Values estimated by a neural network for possibly hypothetical materials:

Formula, Functional, Remark, Young's modulus of elasticity [GPa]
"non-crystalline Au–Si (35 at.% Au and 65 at.% Si, 2.342 g/cc)", ML-r²SCAN+rVV10, a learned potential made the glass, 101
"non-crystalline boron hafnium phosphorus oxide (Hf/(B+Hf+P) = 0.2, P/(B+Hf+P) = 0.09)", ML-r²SCAN+rVV10, a learned potential made the glass, 51
amorphous Si71Zn23B6 oxide, ML-r²SCAN+rVV10, a learned potential made the glass, 58
amorphous Sb39Se56Te5, ML-r²SCAN+rVV10, a learned potential made the glass, 20